Approximate values from a learned model

Formula; Space group; Method; A^U
GaV₂; P6̄2m; ML-DFT-r2SCAN; 0.210
Al₅Pd₆Rh; Cmmm; ML-DFT-r2SCAN; 3.3
Al₁₆Ba₂O₅Si₂Sr₄; Immm; ML-r2SCAN+rVV10; 0.219
Hg₃Ni₇Ti; P3̄; ML-DFT-r2SCAN; 1.97
Ru₄Zn₃; R3̄; ML-DFT-r2SCAN; 0.71
COZr₆; R32; ML-DFT-r2SCAN; 0.275
BaOSnSr₂; P4/mmm; ML-r2SCAN+rVV10; 0.090
Ca₁₀Mg₁₂Pt₁₃RhSi₂; P1; ML-DFT-r2SCAN; 0.40
BaInO₄Y; P2₁/c; ML-DFT-r2SCAN; 0.32
BaZn4Au2; Cmmm; ML-DFT-r2SCAN; 2.77
La₆Pd₅Pt; Immm; ML-DFT-r2SCAN; 0.179
Pt3AlB; R-3c; ML-DFT-r2SCAN; 2.30